Approximate values from a learned model for materials that may not exist.

With ML-DFT (r2SCAN), we obtain for a (120)-oriented orthorhombic AsBrF₂ surface (Ama2) a surface energy of 0.05 J/m2.
Calculations on a (0001)-oriented hexagonal Hf₆MoSb₂ surface (P-62m) with ML-DFT (r2SCAN) yield a work function of 3.46 eV.